| formula | symmetry | method | bulk modulus [GPa] |
|---|---|---|---|
| TcCu7Ga14Te2Se28 | No. 204 | ML-DFT-r2SCAN | 47.7 |